Machine-learning estimates, not calculations

We ran ML-predicted HSE06 on the nearest-neighbour pair of Si occupying one Ga site and Y occupying one In site in InGaZnO4 in P2/m (an ordered alloy) and found that its complex binding energy with E_F at mid-gap is 0.11 eV.
We ran ML-predicted HSE06 on a single Ni interstitial directly beside one Sr atom in place of a host Zr atom in monoclinic ZrO2 and found that its binding energy (positive if they attract) (Sr_Zr(-2) + Ni_i(0) → Sr_Zr–Ni_i(-2)) is 0.43 eV.
When the Al_Si-Mg_Si pair in zircon, ZrSiO4 is calculated with ML-HSE06, the defect-pair binding energy for Al_Si(-1) + Mg_Si(-1) → Al_Si–Mg_Si(-2) is -0.08 eV.
When an extra Cu atom between lattice sites immediately neighbouring an empty O lattice site in α-quartz SiO2 in P3221 is calculated with ML-HSE06, the binding energy (Fermi level at the conduction band's bottom) is 0.86 eV.
We ran ML-HSE06 on a complex of Be in place of one Ga atom and an O atom at an interstitial site in β-Ga2O3 and found that its binding energy of the +2 complex is 1.12 eV.
We ran estimated HSE06 on Hf on the Ga sublattice in the first coordination shell of Te on the N sublattice in wurtzite GaN and found that its E_B (neutral) is -0.57 eV.
We ran ML-estimated HSE06 on S on the As site beside a F atom occupying an As site in zinc-blende AlAs and found that its charge-conserving binding energy for F_As(+2) + S_As(+1) → F_As–S_As(+3) is -0.42 eV.
We ran ML-estimated HSE06 on a Lu_Hf substitution paired with P at an O site in monoclinic HfO2 and found that its binding energy evaluated at the host's own trapped hole's level is 1.33 eV.
We ran ML-estimated HSE06 on a Se_O substitution next to substitutional Te on the N sublattice in orthorhombic Si2N2O and found that its E_B (neutral) is 0.48 eV.
When the Pt_Si-Cl_i complex in diamond cubic Si in Fd-3m is calculated with surrogate HSE06, the binding energy with the Fermi level at mid-gap is 0.96 eV.
When a N interstitial beside substitutional Mg on the Si sublattice in 4H-SiC is calculated with surrogate HSE06, the stabilization energy of the pair in Mg_Si(-2) + N_i(0) → Mg_Si–N_i(-2) is 0.53 eV.
We ran surrogate HSE06 on the first-neighbour pair formed by one C atom in place of a host Al atom and the P-on-O substitution in α-Al2O3 and found that its binding energy (positive if they attract) (C_Al(-1) + P_O(-1) → C_Al–P_O(-2)) is 2.88 eV.
When Ta substituting for Sn immediately neighbouring one Li atom in place of a host Sn atom in rutile SnO2 is calculated with surrogate HSE06, the energy released by the reaction Li_Sn(-1) + Ta_Sn(+1) → Li_Sn–Ta_Sn(0) is 1.14 eV.
We ran ML-estimated HSE06 on a single Ag atom replacing C adjacent to one H atom in an interstitial position in C in Fd-3m and found that its binding energy (positive if they attract) (Fermi level at the conduction band's bottom) is 0.58 eV.
We ran surrogate HSE06 on C on Mg's site next to interstitial Mn in rock-salt MgO and found that its association energy for C_Mg(+2) + Mn_i(+3) → C_Mg–Mn_i(+5) is -0.35 eV.
We ran ML-HSE06 on Li on Ti's site next to N on O's site in anatase TiO2 and found that its stabilization energy of the pair in Li_Ti(-3) + N_O(-1) → Li_Ti–N_O(-4) is -0.5 eV.
When La on Zr's site next to interstitial K in HfZrO4 in Pc (an ordered alloy) is calculated with surrogate HSE06, the Fermi-level-dependent binding energy at the host's own trapped hole's level is -0.01 eV.
We ran ML-predicted HSE06 on the In_W-V_S complex in bulk 2H-WS2 and found that its binding energy evaluated at the valence band's top is 0.58 eV.
When the Sn-on-Ge substitution in the first coordination shell of interstitial O in zinc-blende SiGe (an ordered alloy) is calculated with ML-HSE06, the binding energy (Fermi level at the conduction band's bottom) is 0.02 eV.
When a vanadium interstitial neighboring oxygen-site fluorine in α-quartz GeO2 is calculated with estimated hybrid DFT (HSE06), the binding energy (positive if they attract) (F_O(+1) + vanadium_i(+2) → F_O–vanadium_i(+3)) is -1.07 eV.
We ran ML-predicted HSE06 on Lu on W's site next to Nb on W's site in bulk 2H-WSe2 and found that its binding energy when E_F lies at the conduction band's bottom is -0.89 eV.
We ran ML-HSE06 on Zn occupying one Si site and Na at a site normally held by Si side by side in β-Si3N4 and found that its binding energy for all-neutral constituents is 1.49 eV.
We ran ML-predicted HSE06 on the S vacancy adjacent to the Mn-on-Zn substitution in zinc-blende ZnS in F-43m and found that its E_B (neutral) is 0.64 eV.
When a nearest-neighbor pair of a F atom at an interstitial site and Cu replacing an In atom in CuAu-I ordered InGaAs2 (an ordered alloy) is calculated with ML-estimated HSE06, the binding energy at E_F = the conduction band's bottom is -0.26 eV.
We ran surrogate HSE06 on the La_Ce-Se_O complex in fluorite CeO2 and found that its binding energy of the +5 complex is 1.17 eV.
We ran estimated HSE06 on a C atom occupying a La site paired with a Na atom occupying an Al site in rhombohedral LaAlO3 and found that its binding energy (positive if they attract) (C_La(-3) + Na_Al(-2) → C_La–Na_Al(-5)) is -0.12 eV.
We ran surrogate HSE06 on the Fe_Ga-Ti_Ga pair in zinc-blende GaAs and found that its complex binding energy for total charge +1 is 0.09 eV.
When the Fe_Ti-Se_O complex in tetragonal SrTiO3 is calculated with estimated HSE06, the binding energy (positive if they attract) (Fe_Ti(+1) + Se_O(+6) → Fe_Ti–Se_O(+7)) is 0.2 eV.
We ran surrogate HSE06 on a nearest-neighbor pair of a V_Zn vacancy and Cd in place of one Zn atom in sphalerite ZnTe and found that its energy gain upon Cd_Zn(0) + v_Zn(-2) → Cd_Zn–v_Zn(-2) is 0.09 eV.
We ran estimated HSE06 on a K_Sn substitution paired with Ta on the Sn site in litharge-type SnO and found that its binding energy with the Fermi level at the conduction band's bottom is 0.29 eV.
When the nearest-neighbour configuration of N substituting for O and an extra Be atom between lattice sites in cubic Y2O3 in Ia-3 is calculated with ML-HSE06, the fixed-charge binding energy (q = +5) is -1.36 eV.
We ran ML-HSE06 on the 1NN complex of a vacant In site with an interstitial Be atom in zinc-blende InP and found that its pair binding energy at total charge -1 is 3.4 eV.